Formula	Space group	System	Method	Result
monoclinic HgRe<sub>2</sub>O<sub>2</sub>F<sub>6</sub>	C2/m, no. 12	-	ML-r2SCAN meta-GGA	formation energy with spin-orbit coupling -1.96 eV/atom
orthorhombic Tl(IO<sub>3</sub>)<sub>3</sub>	Pma2, no. 28	-	ML-r2SCAN+rVV10	distance to the next conduction band 0.13 eV
orthorhombic SrPdIn	Immm, no. 71	-	ML-r2SCAN meta-GGA	resistivity times mean free path along best axis 12.2 ×10⁻¹⁶ Ω m²
cubic UB<sub>12</sub>	Fm-3m, no. 225	-	ML-r2SCAN meta-GGA	interband ε2 (3 eV) 13.0
MgAl6Ga8	R-3	-	ML-r2SCAN meta-GGA	interband ε2 (0.75 eV) 147
trigonal Ta<sub>2</sub>Ni<sub>2</sub>Rh<sub>4</sub>C	P-31m, no. 162	-	ML-r2SCAN meta-GGA	reflectance (633 nm) 54.4 %
Cs3KZr2O6	Pc	-	ML-r2SCAN shifted to the HSE06 gap	refractive index at 589 nm 1.82
monoclinic Zn<sub>2</sub>Sn<sub>2</sub>As<sub>3</sub>P	C2, no. 5	-	ML-r2SCAN meta-GGA	refractive index 3.58
hexagonal SrYNi<sub>2</sub>As<sub>2</sub>	P6<sub>3</sub>/mmc, no. 194	-	ML-r2SCAN meta-GGA	transverse sound speed 2.78 km/s
tetragonal SrPbIn<sub>4</sub>I<sub>8</sub>	I-4, no. 82	-	ML-r2SCAN+SOC	r2SCAN gap with the coupling 1.83 eV
tetragonal SeY<sub>4</sub>Cu<sub>5</sub>	P4/mmm, no. 123	-	ML-r2SCAN meta-GGA	interband ε2 (2 eV) 7.4
orthorhombic TaMoCo	Ima2, no. 46	-	ML-r2SCAN meta-GGA	mean sound speed 3.07 km/s
orthorhombic UReCu<sub>4</sub>	Cmmm, no. 65	-	ML-r2SCAN meta-GGA	states at the Fermi level 0.596 per eV per atom
monoclinic InTiWN<sub>2</sub>	C2/m, no. 12	neutral N vacancy (V<sub>N</sub>)	ML-r2SCAN meta-GGA	change of the net moment by a vacancy 0.002 μB
Br7ThTl3	Cm, no. 8	-	ML-r2SCAN+rVV10	electron density of states mass 6.3 m_e
Pt2Ag9Au	P-62m	-	ML-r2SCAN meta-GGA	mean interband ε2 from 800 to 2500 nm 28.6
triclinic BaCu<sub>2</sub>SiSe<sub>3</sub>S	P1, no. 1	-	ML-r2SCAN+rVV10	zero point energy 31.7 meV/atom
rhombohedral Ac<sub>8</sub>SiBi<sub>3</sub>Te<sub>4</sub>	R-3m, no. 166	-	ML-r2SCAN+rVV10	width of hyperbolic range 0.000 eV
Sc2AlFe4As2O22	P-1	-	ML-HSE06 hybrid DFT	reflectance below the gap 0.095
trigonal CsSrCrH<sub>6</sub>	P3m1, no. 156	-	ML-r2SCAN shifted to the HSE06 gap	efficiency of an ideal solar cell 0.5 μm thick by direct absorption 0.1 %
SrFeSi2	P21/m	-	ML-r2SCAN meta-GGA	hydrostatic bulk modulus 73 GPa
hexagonal GdZnGe	P6<sub>3</sub>/mmc, no. 194	-	ML-r2SCAN meta-GGA	elastic constant (C11) 182 GPa
hexagonal CaZnBi	P6<sub>3</sub>/mmc, no. 194	-	ML-r2SCAN+rVV10	wavelength (dip in reflectance) 439 nm
hexagonal ScRu<sub>3</sub>Zr<sub>3</sub>	P6<sub>3</sub>/m, no. 176	-	ML-r2SCAN meta-GGA	reflectance (650 nm) 57.0 %